Predictions of a model fitted to DFT for real and hypothetical materials (not first-principles results).

1. In2O6W (space group Pca21), Vac_O[0] center, O-rich regime: ML-DFT-r2SCAN formation energy 4.25 eV
2. Ga3InMg2O8 (space group R-3m), Vac_Ga[0] center, Ga-rich regime: ML-DFT-r2SCAN formation energy 9.77 eV
3. ordered Hf0.5Ti0.5O2 (space group I41/a), Vac_Hf[0] center, Hf-rich regime: ML-DFT-r2SCAN formation energy 16.15 eV
4. BiN2STi4 (space group P-6m2), Vac_N[0] center, N-rich regime: ML-DFT-r2SCAN formation energy 3.25 eV